Estimates for ideal, clean interfaces

I41/a SrMoO4(112) on Pnma SrH2(100) by ML-estimated r2SCAN+rVV10 → work of separation 0.99 J m-2
Ta(110) on TaB(101) by ML-estimated r2SCAN+rVV10 (remark: this method has passed no lab check, and failed one on pairs that react) → work of separation 4.84 J m-2
cubic Cu(110)/cubic V(110) interface by ML-estimated r2SCAN+rVV10 → work of separation 3.98 J m-2
cubic LaRh$_2$(111)/cubic CdTe(100) interface by ML-estimated r2SCAN+rVV10 (remark: this method failed a lab check: work of separation) → work of separation 1.97 J m-2
Os(0001) on Sr-ended SrSnO3(010) (orthorhombic perovskite structure) by ML-estimated r2SCAN+rVV10 (remark: this method failed a lab check: a work of adhesion's change between two substrates) → work of separation 0.89 J m-2
Fm-3m LaSe(100) on I-42d CdSiAs2(101) by ML-estimated r2SCAN+rVV10 (remark: this method failed a lab check: work of separation) → work of separation 0.97 J m-2
hexagonal LaZn$_5$(0001)/cubic RbCl(100) interface by ML-estimated r2SCAN+rVV10 (remark: this method failed a lab check: work of separation) → work of separation 0.46 J m-2
Li(110) on Ga2O3(010) (β-gallia structure) by ML-estimated r2SCAN+rVV10 (remark: this method failed a lab check: a work of adhesion's change between two substrates) → work of separation 3.06 J m-2
cubic Co$_2$FeAl(111)/trigonal PtTe$_2$(0001) interface by ML-estimated r2SCAN+rVV10 → work of separation 2.61 J m-2
P63/mmc Re(10-11) on Pnma SrCaGe(100) by ML-estimated r2SCAN+rVV10 (remark: this method failed a lab check: work of separation) → work of separation 1.5 J m-2
rhombohedral PtCoO$_2$(0001)/orthorhombic Nb$_2$C(100) interface by ML-estimated r2SCAN+rVV10 → work of separation 5.38 J m-2
C2/m NbSb2(20-1) on Pm-3m TbZn(110) by ML-estimated r2SCAN+rVV10 → work of separation 2.2 J m-2
Pnma BaCu2S2(100) on 4H SiC(10-10) by ML-estimated r2SCAN+rVV10 → work of separation 2.51 J m-2
cubic NbRh$_3$(100)/monoclinic As$_2$Te$_3$(001) interface by ML-estimated r2SCAN+rVV10 (remark: this method failed a lab check: work of separation) → work of separation 3.24 J m-2
cubic ScB$_{12}$(110)/tetragonal ZnF$_2$(100) interface by ML-estimated r2SCAN+rVV10 (remark: this method failed a lab check: work of separation) → work of separation 2.06 J m-2
Fm-3m HoN(100) on Pm-3m Ca3PN(100) by ML-estimated r2SCAN+rVV10 → work of separation 1.15 J m-2
cubic TmIn$_3$(100)/tetragonal PbTiO$_3$(100) interface by ML-estimated r2SCAN+rVV10 (remark: this method failed a lab check: work of separation) → work of separation 1.67 J m-2
cubic ScNi$_2$(100)/tetragonal MnGa(001) interface by ML-estimated r2SCAN+rVV10 → work of separation 3.67 J m-2
tetragonal Sr$_2$Nb$_5$O$_9$(001)/rhombohedral PdCoO$_2$(0001) interface by ML-estimated r2SCAN+rVV10 → work of separation 3.55 J m-2
P4/nmm CuMnAs(100) on F-43m BP(111)B by ML-estimated r2SCAN+rVV10 (remark: this method failed a lab check: work of separation) → work of separation 1.84 J m-2
CuZn(110) on YSi(111) by ML-estimated r2SCAN+rVV10 (remark: this method has passed no lab check, and failed one on pairs that react) → work of separation 2.11 J m-2
I4/mmm TiH2(112) on P63/mmc NiAs(10-10) by ML-estimated r2SCAN+rVV10 → work of separation 1.91 J m-2
hexagonal YB$_2$(10$\bar{1}$0)/orthorhombic HfSi$_2$(021) interface by ML-estimated r2SCAN+rVV10 → work of separation 3.64 J m-2
cubic Fe(110)/cubic ErMg(110) interface by ML-estimated r2SCAN+rVV10 → work of separation 3.26 J m-2
hexagonal WN(10$\bar{1}$0)/TaN(10$\bar{1}$0) (P$\bar{6}$m2) interface by ML-estimated r2SCAN+rVV10 → work of separation 3.25 J m-2
P63/mcm Ti5Si3(10-10) on Fm-3m LiCl(100) by ML-estimated r2SCAN+rVV10 (remark: this method failed a lab check: work of separation) → work of separation 0.77 J m-2
hexagonal C(0001)/tetragonal Nd$_2$O$_2$Te(103) interface by ML-estimated r2SCAN+rVV10 (remark: this method failed a lab check: work of separation) → work of separation 0.26 J m-2
Pm-3n Mo3Si(100) on P63/m Ti3Se4(11-20) by ML-estimated r2SCAN+rVV10 → work of separation 1.87 J m-2
orthorhombic Mg$_2$SiO$_4$(101)/hexagonal K$_3$Bi(0001) interface by ML-estimated r2SCAN+rVV10 → work of separation 1.38 J m-2
hexagonal Mo$_2$GaC(0001)/tetragonal InGaP$_2$(112) [zincblende (110)] interface by ML-estimated r2SCAN+rVV10 (remark: this method failed a lab check: work of separation) → work of separation 3.38 J m-2
Cmce Ga(001) on C2/m In2Ge2O7(010) by ML-estimated r2SCAN+rVV10 (remark: this method failed a lab check: work of separation) → work of separation 1.53 J m-2
CuAu(101) on WSi2(001) (molybdenum disilicide structure) by ML-estimated r2SCAN+rVV10 (remark: this method has passed no lab check, and failed one on pairs that react) → work of separation 2.78 J m-2